* K2Sn2O5 [Pbam, No. 55]: ML-PBEsol+U (remark: without LO-TO splitting) top optical phonon 720 cm-1
* Sr2Ca2P2O [I4/mmm]: ML-r²SCAN (remark: without LO-TO splitting) top optical phonon 405 cm-1
* CrGaMg2O8 [P21/m, No. 11]: ML-r²SCAN (remark: without LO-TO splitting) top optical phonon 1063 cm-1
* TaLaRa2N4 [Pmn21, No. 31]: ML-r²SCAN (remark: without LO-TO splitting) top optical phonon 781 cm-1
* Zr3Rb4Te16 [C2/c, No. 15]: ML-HSEsol (remark: without LO-TO splitting) top optical phonon 226 cm-1
* Nb4BiRbO4F16 [P-1, No. 2]: ML-r²SCANh (remark: without LO-TO splitting) top optical phonon 974 cm-1
* NiTl2Cl5 [P4/mmm, No. 123]: ML-r²SCAN+U (remark: without LO-TO splitting) top optical phonon 316 cm-1
* Hf3Mn2O8 [C2/m, No. 12]: ML-r²SCAN+U (remark: without LO-TO splitting) top optical phonon 679 cm-1
* YMnAgS4 [Imma, No. 74]: ML-r²SCAN (remark: without LO-TO splitting) top optical phonon 347 cm-1
* C2H6BiN9OS [P-1, No. 2]: ML-r²SCAN (remark: without LO-TO splitting) top optical phonon 3564 cm-1
* Al3Ca3SbSi2O14 [P321, No. 150]: ML-r²SCAN (remark: without LO-TO splitting) top optical phonon 1017 cm-1
* Ir3Mo2VO18 [P21, No. 4]: ML-r²SCAN+U (remark: without LO-TO splitting) top optical phonon 979 cm-1